ML-r²SCAN+rVV10 gives S₃Sr₄Te [No. 123] an effective mass (holes) of 0.7 m₀.

ML-r²SCAN+rVV10 predicts that Pnma ZrPtGe(100) on P63/mmc AlTi4N3(0001) (remark: this method failed a lab check) has a work of separation of 4.4 J/m2.